MnRu6Ga5 in Immm / ML-DFT (r2SCAN) / energy of formation -0.34 eV/atom
monoclinic Ag3WO7 in No. 8 / ML-DFT (r2SCAN) / plasma frequency 0.89 eV
monoclinic Sn5Re6Fe3In7Ti9 in No. 6 / ML-DFT (r2SCAN) / plasma frequency 1.52 eV
Ba2BeS3 in Pnma, Be on Ba's site, in the growth that favours it most / ML-r²SCAN with HSE06 band edges (remark: further charges may be stable) / formation energy with Fermi level in mid gap 1.66 eV
hexagonal ScRbS2 in No. 194, neutral sulfur monovacancy, S-rich / ML-r²SCANh / defect formation energy 4.84 eV
monoclinic V3RbO8 in No. 11, neutral rubidium monovacancy, Rb-rich / ML-DFT (r2SCAN) / defect formation energy 5.98 eV
tetragonal TiZrPb2O6 in No. 99, (110) surface plane / ML-DFT (r2SCAN) / ionization energy 5.67 eV
Ta2VN5 in Pnma, (211) surface, from the bulk band edges / ML-DFT (r2SCAN) / ionization energy 6.01 eV
orthorhombic Ag2GeTe2S in No. 36, arsenic on the tellurium site / ML-DD-RSH-CAM (remark: further charges may be stable) / transition level above valence band (0/-1) 0.27 eV
film of TiGa3 (001) on HoMg (100), fit 3 / ML-r²SCAN+rVV10 (remark: this method failed a lab check) / work of separation 2.91 J/m²
cubic ordered Ba0.25Ca0.75 in No. 225, (311) surface plane / ML-DFT (r2SCAN) / surface energy 0.45 J/m2
In (001)/Bi2Te3 (0001) Schottky contact / ML-r²SCAN+rVV10 with HSE06 band edges (remark: this method failed a lab check) / electron barrier -0.83 eV
tetragonal AlRh5Ta4 in No. 123 / ML-DFT (r2SCAN) / plasma frequency 6.32 eV
NaTlO2 in R-3m, neutral Tl vacancy, Tl-rich / ML-DFT (r2SCAN) / defect formation energy 5.70 eV
tetragonal BeZr2Si2As in No. 119 / ML-r²SCAN, from the Fermi surface / mean plasma frequency 3.93 eV
amorphous Ta90Al5Nb5 oxide / ML-DFT (r2SCAN) (remark: a learned potential made the glass) / static dielectric constant 18.3